Estimated by a model fitted to DFT

[ML-predicted HSE06 hybrid DFT] anatase TiO2 [I41/amd], Al on Ti's site next to S on O's site: binding energy for Al_Ti⁻ + S_O²⁺ ⇌ (Al_Ti–S_O)⁺ (isolated defects minus complex) = 0.81 eV
[estimated HSE06 hybrid DFT] aluminum arsenide, O at the As position adjacent to B at the Al position: binding energy for neutral defects (isolated defects minus complex) = 0.37 eV
[estimated HSE06 hybrid DFT] monoclinic gallium(III) oxide, vanadium interstitial adjacent to Mo at the Ga position (remark: shallow levels aren't counted): ε(4+/5+) − E_v = 1.26 eV
[ML-estimated HSE06 hybrid DFT] diamond (carbon), substitutional Ti dopant adjacent to a substitutional S dopant: binding energy for S_C⁻ + Ti_C⁻ ⇌ (S_C–Ti_C)²⁻ (isolated defects minus complex) = 2.09 eV